Rough figures, taken from calculations and perturbed at random.

The binding energy of the complex for F_O⁺ + Na_Mg⁻ ⇌ (F_O-Na_Mg)⁰ (> 0 is attractive) obtained with approximate PBE0 for a pair made of a fluorine-for-oxygen substitution and a sodium-for-magnesium substitution (F_O–Na_Mg) in MgO is 0.50 eV.
System: C on O's site next to N on O's site in alpha-quartz SiO2 (P3221); functional: approximate r2SCAN; binding energy of the complex for C_O⁰ + N_O⁰ ⇌ (C_O-N_O)⁰ (> 0 is attractive): about 2.53 eV.
The approximate HSE06 functional places the binding energy of the complex for Al_Si⁻ + Fe_i⁺ + h⁺ ⇌ (Al_Si-Fe_i)⁺ (> 0 is attractive) for Al on Si's site next to interstitial Fe in diamond cubic Si (Fd-3m) at 0.78 eV.
With exchange and correlation described by approximate HSE06, the binding energy of the complex for C_O⁻ + V_O⁺ ⇌ (C_O-V_O)⁰ (> 0 is attractive) for a pair made of a carbon-for-oxygen substitution and an oxygen-site vacancy (C_O–V_O) in α-Al2O3 is 1.4 eV.
For a system consisting of a pair made of a tin-for-gallium substitution and antisite zinc on the gallium sublattice (Sn_Ga–Zn_Ga) in InGaZnO4 (P2/m, #10, an ordered alloy), the approximate r2SCAN binding energy of the complex for Sn_Ga⁺ + Zn_Ga⁰ ⇌ (Sn_Ga-Zn_Ga)⁺ (> 0 is attractive) is 0.3 eV.
Method: approximate HSE06; property: binding energy of the complex for Fermi level at the conduction band minimum (> 0 is attractive); structure: a pair made of a substitutional carbon dopant and a substitutional tin dopant (C_Si–Sn_Si) in Si; value: about 0.24 eV.
In this work, the binding energy of the complex for Hf_Zr⁰ + La_Zr⁺ ⇌ (Hf_Zr-La_Zr)⁺ (> 0 is attractive) for a pair made of a hafnium-for-zirconium substitution and a lanthanum-for-zirconium substitution (Hf_Zr–La_Zr) in monoclinic ZrO2 (remark: the host may rearrange around Hf_Zr–La_Zr(+1); the host may rearrange around La_Zr(+1)) at the approximate PBE0 level is about -0.20 eV.
With the approximate HSE06 functional, the binding energy of the complex for Na_Sn⁻ + H_i⁺ ⇌ (Na_Sn-H_i)⁰ (> 0 is attractive) for Na on Sn's site next to interstitial H in alpha-SnO (P4/nmm) works out to about 0.75 eV.
Applied to Si on Ge's site next to a vacancy of Ge in rutile GeO2 (P42/mnm) (remark: Si_Ge–v_Ge can rearrange into a lower defect; v_Ge can rearrange into a lower defect), approximate HSE06 gives the binding energy of the complex for Si_Ge⁰ + V_Ge²⁻ ⇌ (Si_Ge-V_Ge)²⁻ (> 0 is attractive) as about -0.06 eV.
According to approximate HSE06, the binding energy of the complex for O_N⁺ + Sn_Ga⁺ ⇌ (O_N-Sn_Ga)²⁺ (> 0 is attractive) for a pair made of an oxygen-for-nitrogen substitution and a tin-for-gallium substitution (O_N–Sn_Ga) in GaN equals -0.6 eV.
The approximate r2SCAN functional places the binding energy of the complex for C_i⁰ + H_i⁺ ⇌ (C_i-H_i)⁺ (> 0 is attractive) for a pair made of a carbon self-interstitial and interstitial hydrogen (C_i–H_i) in 4H-SiC at 2.86 eV.
